Predictions of a model fitted to DFT

junction between Hg₀.₂₅Cd₀.₆₈₇₅Mg₀.₀₆₂₅Se₀.₄₃₇₅Te₀.₅₆₂₅ and Ga₀.₁₈₇₅Al₀.₈₁₂₅Sb (substrate: GaSb(001)) by ML-HSE06+SOC (remark: this method failed a lab check) → band offset CBM(Al₀.₈₁₂₅Ga₀.₁₈₇₅Sb) − CBM(Hg₀.₂₅Cd₀.₆₈₇₅Mg₀.₀₆₂₅Se₀.₄₃₇₅Te₀.₅₆₂₅) 1.1 eV